{"formula": "Cu2GaAlTe4", "sg": "I-4", "case": "Mg at the Ga position (Mg_Ga)", "xc": "an ML model of the study of a defect (r²SCAN+rVV10, against HSE06's band edges)", "remark": "further charges may be stable", "defect's formation energy in mid-gap, under the growth that favours it [eV]": -0.08}
{"formula": "Li4SeO", "sg": "R3c", "xc": "ML-r²SCAN+rVV10", "mean electron effective mass [m_e]": 0.42}